Task: estimate the ML-RPBE result for the (101) surface of Ba8Ag2P (space group C2/m).
Answer: N adsorption energy (RPBE) -0.94 eV